# Output of a DFT surrogate for materials that may not exist (not simulated directly)

We ran ML-r2SCAN on Ge4O5Br2 (No. 131) and found that its transverse speed of sound is 2.2 km/s.
We ran ML-r2SCAN on LaGd2ScO6 (No. 1) and found that its transverse speed of sound is 3.0 km/s.